These calculated values have been blurred a little, so none is exact.

The binding energy (positive if they attract) (Fermi level at mid-gap) obtained with approximate HSE06 for gallium-site tin neighboring fluorine in an interstitial position in GaN (remark: F_i can rearrange into a lower defect) is about 0.3 eV.
Entry for the As-on-Si defect in atomic layer 5 (site 1, next to 4 Si atoms) of the Si/amorphous Ti0.50Si0.50 junction, sample 17: approximate HSE06+SOC segregation energy from the bulk = about -0.69 eV.
The binding energy (positive if they attract) (between neutral defects) obtained with approximate HSE06 for F on O's site next to a vacancy of Ge in α-quartz GeO2 (P3121) (remark: F_O–v_Ge can rearrange into a lower defect; v_Ge can rearrange into a lower defect) is 4.51 eV.
In the case of sulfur-site chlorine neighboring sulfur-site selenium in 2H-MoS2 (P63/mmc, no. 194) (remark: Cl_S–Se_S(0) has its parts in two layers), the binding energy (positive if they attract) (between neutral defects) from approximate HSE06 is about 0.04 eV.
For the work of separation of the cerium(111)/yttrium diboride (10−11) interface, approximate r²SCAN+rVV10 yields 2.53 J/m².
